Values estimated by a neural network for possibly hypothetical materials.

compound  space group  system  method  remark  result
Pd9AuSn2  P4/mmm  -  ML-r2SCAN  -  predicted band gap 0.0 eV
BiOF  P4/nmm  T = 300 K  ML-r2SCAN  -  isotopically pure lattice thermal conductivity 2.8 W/(m K)
ScH2 on InP(001)  -  -  ML-r2SCAN  -  interface energy -0.2 J/m²
Li3TaO4 (lithium tantalum oxide)  C2/c  substitutional Mo impurity at the Ta site  ML-HSE06  further charges may be stable  transition level above valence band (0/-1) 4.4 eV
amorphous Pt53B43P4  -  -  ML-r2SCAN  a learned potential made the glass  formation energy -0.2 eV/atom
intermetallic Cu2TiAl  P63/mmc  -  ML-r2SCAN  -  resistivity at 300 K 35 μΩ cm
stack of two AgBiP2S6 monolayers  -  -  ML-r2SCAN+rVV10  this method failed a lab check  work of separation 0.27 J/m²
a-Sc0.53Y0.47O0.86N0.42  -  -  ML-r2SCAN  a learned potential made the glass  formation energy -2.7 eV/atom
La15Er3Sc2O30 (lanthanum erbium scandium oxide)  P3m1  -  ML-r2SCAN  -  bulk modulus 128 GPa
HfO2 on 4H-SiC  -  -  ML-r2SCAN with hybrid band edges  a learned potential made the glass; this method failed a lab check  electron barrier 0.9 eV
Ni(111)/VN(001) (rock salt type) stack  -  -  ML-r2SCAN+rVV10  this method failed a lab check  work of separation 2.6 J/m²
Al2Hf3N5  P21/m  -  ML-r2SCAN  -  plasma frequency 3.8 eV